Estimates, from a fitted model

# ML-estimated band gap [electron-volts]; ML-estimated Young's modulus E [GPa]; ML-estimated formation enthalpy [eV/at.]; ML-estimated compression modulus [GPa]
K2ZnSi3S8 = 4.1 35.0 -1.1 26
Zn1.1Ga1.8Ge0.096Si0.004O4 = 4.5 193 -2.2 180
CsHf0.2W1.8O6 = 3.4 98 -2.4 74
NiSe0.04O0.96 = 3.5 221 -1.2 190
RbHg4Ga5S12 = 2.6 48.0 -0.73 37
SrNdAgS3 = 2.5 77 -1.8 57
Cd0.97Zn0.03Ag2P2S6 = 2.5 38.7 -0.39 34
ZnTe0.9S0.1C3H10N2 = 3.1 18.2 -0.17 13
Y0.8La0.2Cu3Te3 = 0.36 65 -0.68 54
K2AgSe6Sb3 = 1.4 27.8 -0.55 23
Gd6CoB2S7O10 = 2.5 98 -2.7 90
VCuHO4 = 2.3 96 -1.7 68
K2Hg3Ba1.2Sn0.8S8 (Aea2) = 2.6 36.9 -1.0 28
Sr3Sb2 = 1.2 46.8 -1.1 35
KGeTaSe5 = 1.4 31.0 -0.79 21
AgDy3As2S2 (P-4m2) = 0.9 94 -1.6 75
TiNi2NCl5 = 1.9 40.4 -1.2 26
K2In3CuS6 = 2.0 41.9 -1.0 35
SiCrMoO7 = 2.6 92 -2.3 51
Zr0.8Hf0.2W2O8 = 4.1 86 -2.6 90
RbYbGeS4 = 2.2 37.9 -1.4 30
SrZnSnSe4 = 2.1 45.0 -1.1 32
Na2HgSe2 = 1.8 33.4 -0.8 28
Ag0.93Cd2.1Ba0.05In0.93Se4 = 1.2 39.6 -0.60 46